Values estimated by a neural network for real and hypothetical materials (not calculations)

With ML-r²SCAN, we obtain for V and W on each other's sites in VWSi2 (P2/m) (charge: 0) a defect formation energy E_form of a closely spaced antisite pair of -0.15 eV.
With ML-r2SCAN+rVV10, we obtain for a pair of Ge_Se and Se_Ge antisite defects in Ge1 Ir1 Se1 (P21/c) (charge: 0) a defect formation energy E_form of a closely spaced antisite pair of 1.32 eV.